The (11-20) surface plane of rhombohedral HfSn6O8 (R-3) was studied in ML-r²SCAN, where its E_surf equals 0.28 J/m2.
Within ML-r²SCAN, 26.7Al2O3–47.3SiO2–20.6Sc2O3–5.3La2O3 glass (mol%) (remark: a learned potential made the glass) is found to have an energy of formation (E_form) of -3.26 eV per atom.
Phosphorus at the oxygen position in tetragonal strontium orthotitanate (P4122) (in the growth that favours it most) was studied in ML-r²SCAN with HSE06 band edges (remark: further charges may be stable), where its defect formation energy with E_F halfway between the VBM and CBM equals 1.87 eV.
Within ML-r²SCAN, amorphous Ni80Ta14Cu6 (remark: a learned potential made the glass; the modulus is about 15% above a fully relaxed glass's) is found to have a Young modulus of 135 GPa.
NbRh3 on top of germanium(110) was studied in ML-r²SCAN with HSE06 band edges (remark: this method failed a lab check), where its n-type Schottky barrier equals 0.58 eV.
Within ML-r²SCAN, Ni solute in Mo at 500 K is found to have a ΔG_seg at grain boundaries of -1.24 eV.
Cmcm YSi(010) on Immm CsO(010) was studied in ML-r²SCAN+rVV10 (remark: this method failed a lab check), where its work of interfacial separation equals 1.02 J/m2.
tetragonal La5Rh2O12 (I-4) was studied in ML-r²SCAN and HSE06, where its low-frequency dielectric constant equals 21.8.
Within ML-r²SCAN, tetragonal LaCr2B3Rh3 (P4/mmm) is found to have a bulk modulus B_0 of 177 GPa.
Within ML-r²SCAN, 95PbO–5BaO glass (mol%) (remark: a learned potential made the glass) is found to have a low-frequency dielectric constant of 18.6.
29.9Al2O3–27.6La2O3–42.5SnO2 glass (mol%) was studied in ML-r²SCAN (remark: a learned potential made the glass), where its low-frequency dielectric constant equals 15.9.
orthorhombic AlSn2BrF6 (C2221) was studied in ML-HSE06 with spin-orbit coupling where it matters, over all directions, where its m_e* equals 0.76 m_0.
Within ML-r²SCAN+U, LaVO3 (Pc) is found to have a m_e* of 4.5 m_0.
monoclinic La5TiN5 (C2/m) was studied in ML-r²SCAN, where its bulk modulus B_0 equals 104 GPa.
Within ML-r²SCAN+rVV10 with HSE06 band edges, single-layer zirconium nitride chloride/tantalum disulfide (remark: this method failed a lab check) is found to have an n-type Schottky barrier of 1.51 eV.
orthorhombic Sn3O3N2 (Cmcm) was studied in ML-r²SCAN, where its formation enthalpy equals -0.94 eV per atom.
Within ML-r²SCAN+U, with HSE06's ε∞, monoclinic Pd2Mn3O8 (P21/c) is found to have a low-frequency dielectric constant of 14.1.
An arsenic-on-silicon antisite in rhombohedral silicon arsenide (R3m) was studied in ML-r²SCAN+rVV10 with HSE06 band edges (remark: further charges may be stable), where its (0/-) acceptor level above the valence band equals 0.79 eV.
Within ML-r²SCAN+rVV10, quasi-harmonic to first order, orthorhombic Cs4In3BSi2P8 (P21212) is found to have an α_V/3 at 300 K (r2SCAN) of 15.8 ppm/°C.
Within ML-r²SCAN+rVV10 with HSE06 band edges, P42/mnm ZnF2(110) on Cmcm Sr3Sn2O7(100), fit 2 is found to have a hole barrier from ZnF2 into Sr3Sn2O7 of -2.28 eV.
tetragonal LaZr4N4 (I4/m) was studied in ML-r²SCAN, where its plasma frequency equals 3.90 eV.
Fm-3m BaTe(100) on I4mm Pb2ZrTiO6(110) [perovskite (100)] was studied in ML-r²SCAN+rVV10 with HSE06 band edges, where its hole barrier from BaTe into Pb2ZrTiO6 equals 1.96 eV.
Within ML-r²SCAN, tetragonal Ni3GeO5 (I4/mcm) is found to have a low-frequency dielectric constant of 10.0.
trigonal Sc8SnSb3Ir7 (P-3m1) was studied in ML-r²SCAN, where its bulk modulus B_0 equals 149 GPa.
78.8SiO2–13.3Al2O3–7.9La2O3 glass (mol%) was studied in ML-HSE06 (remark: a learned potential made the glass), where its estimated band gap (tail states included) equals 5.70 eV.
Within ML-r²SCAN+rVV10, monoclinic PbSnP4N8 (Cm) is found to have a bulk modulus B_0 of 102 GPa.
Ta18Se56Te26 glass was studied in ML-r²SCAN+rVV10 (remark: a learned potential made the glass), where its formation energy relative to the pure elements equals -0.39 eV per atom.
Within ML-r²SCAN with hybrid band edges, amorphous Y0.9Er0.1O1.5 on 4H-SiC (remark: a learned potential made the glass; this method failed a lab check; 4f levels left out) is found to have a ΔE_c (Y0.9Er0.1O1.5 relative to 4H-SiC) of -0.17 eV.
Within ML-r²SCAN, tetragonal Ca2GeSiP4 (I-4) is found to have an average LTC at 300 K excluding isotope scattering, from r2SCAN Boltzmann transport calculations of 1.60 W m-1 K-1.
Within ML-r²SCAN+rVV10, orthorhombic Li3AgS2 (Ibam) is found to have a m_e* of 0.47 m_0.
Within ML-r²SCAN on a learned potential's paths, Cd_i migration in tetragonal Cd2OS (I-42d) (ion charge: 2, path: the easiest) is found to have an E_m of 0.31 eV.
monoclinic NbReO6 (P21/m) was studied in ML-HSE06, where its high-frequency dielectric constant ε_∞ equals 5.00.